{"formula": "Sc₃Ge₂Cl(11-2) surface", "sg": "C2/m, No. 12", "xc": "ML-r²SCAN", "vacuum work function [eV]": 4.0}
{"formula": "Zn₃Rh₂TiO₈", "sg": "C2/m, No. 12", "case": "temperature: 300 K", "xc": "ML-r²SCAN", "lattice thermal conductivity κ_pure of isotopically pure material [W/(m·K)]": 19}
{"formula": "amorphous SiO2/HfO2 with an oxide layer of 50% Ba and 50% Tl", "xc": "ML-r²SCAN", "remark": "a learned potential made the glass; this method failed a lab check; the HfO2 is largely crystalline", "threshold voltage shift ΔV_th [V]": -1.28}
{"formula": "P4/mmm titanium aluminide (110) contact to Fd-3m magnesium aluminate (100)", "xc": "ML-r2SCAN+rVV10 with HSE06 band edges", "remark": "this method failed a lab check", "Φ_Bn [eV]": 2.7}
{"formula": "hafnium molybdate (HfMo₂O₈)", "sg": "C2/m, No. 12", "case": "(001) surface plane", "xc": "ML-r²SCAN", "ionization energy [eV]": 9.1}
{"formula": "Zr₂TiAu₄", "sg": "I4/mmm, No. 139", "xc": "ML-r²SCAN", "remark": "without LO-TO splitting", "top zone-centre optical mode [1/cm]": 218}
{"formula": "LaAgTe₂", "sg": "P2₁/c, No. 14", "xc": "ML-r2SCAN and r2SCAN+rVV10", "ion-clamped dielectric constant": 11}
{"formula": "AlCa on top of hafnium oxide", "xc": "ML-r²SCAN", "remark": "a learned potential made the glass", "unrelaxed W_sep [J m-2]": 2.5}